Estimates, from a fitted model

For each compound: ML-estimated dielectric constant ε_∞; ML-estimated formation energy [eV/atom]; ML-estimated total thermal conductivity [W/m·K]
Li3InP2: 7.7 -0.71 5.4
In3Ge2N2F11: 2.5 -2.19 1.92
Ni7BiO12: 9 -1.06 4.88
GdNbS4: 9 -1.57 1.72
Ga3Cu0.82SnSe0.07S6.93: 5.9 -0.78 2.12
La2Zn4As2Se3S: 9 -1.21 1.38
TaBSe4: 8 -0.62 3.18
Na4Ti2Ge3O12: 3.2 -2.43 2.81
Bi2Mo3S12 [C2/c]: 9 -0.43 1.59
K2CS3: 3.2 -0.84 1.31
Li0.8Rb0.2F: 1.9 -3.14 2.43
holmium(III) selenide: 6.8 -2.10 1.98
KLi7(CoTe3)2: 5.2 -0.89 1.40
Bi4Te2Mo3Se10: 18 -0.39 1.36
BaCr2Se4: 8 -1.17 1.47
La0.68Ga0.32N: 7.4 -1.31 3.18